Machine-learning estimates for possibly hypothetical materials (not first-principles results).

formula	symmetry	system	theory	remark	result
Cr4N(111) surface	Fdd2, orthorhombic	-	an ML model of the study of adsorption in HSE06+D4 (starting from r2SCAN's structures)	-	ΔE_ads of F (HSE06-D4) -2.2 eV
ruthenium containing dissolved palladium at 400 kelvin	-	-	ML-r²SCAN	-	ΔG_seg (bulk → GB) -0.4 eV
MgTaO3	Pnma, orthorhombic	-	ML-r²SCAN	-	ε_∞ 6.6
InP0.625As0.375/GaSb0.25As0.75 heterostructure, coherently strained to (110)-oriented GaSb	-	-	ML-HSE06 + spin-orbit coupling	this method failed a lab check	conduction band offset (GaAs0.75Sb0.25 relative to InAs0.375P0.625) -0.1 eV
SiN2	Pbam	O on N's site	ML-r2SCAN+rVV10 with HSE06 band edges	further charges may be stable	transition level ε(1+/0) measured from the VBM 1.7 eV
ZnCuTiO3	R3c, rhombohedral	-	ML-HSE	-	estimated band gap 0.9 eV
SrZn4Se5(210) surface	P213, cubic	-	ML-r2SCAN+rVV10	-	ionisation energy 5.5 eV
NdTbGaAlO6	P-1, triclinic	native Tb interstitial	ML-DD-RSH-CAM	further charges may be stable; 4f levels left out	transition level ε(1+/0) measured from the VBM 6.2 eV
AcSeS	P21/c	-	ML-r2SCAN+rVV10	-	enthalpy of formation -2.2 eV atom⁻¹
β-Ga2O3(010) contacted by CoGa3	-	-	ML-r2SCAN with HSE06 band edges	this method failed a lab check	Schottky barrier to the conduction band 0.7 eV
BaPb2O2S(101) surface	P-421m, tetragonal	-	ML-r²SCAN	-	surface formation energy 0.4 J/m^2
PrSrSn(11-21) surface	P-62m, hexagonal	-	ML-RPBE	-	E_ad of H using RPBE -0.9 eV
TiV2AlB4(110) surface	Ima2, orthorhombic	-	ML-r²SCAN	-	surface formation energy 2.8 J/m^2
P-62m TaN(11-20) on P42/m PdS(110)	-	-	ML-r2SCAN+rVV10	this method failed a lab check	work of separation 0.9 J/m^2
Dy4Ag2Te2H8Pb	Cmcm, orthorhombic	-	ML-r²SCAN	-	static k value 25
1L-MoSSe (S side down) contacted by ZrC(100)	-	-	ML-r2SCAN+rVV10 with HSE06 band edges	this method failed a lab check	Schottky barrier to the conduction band 0.1 eV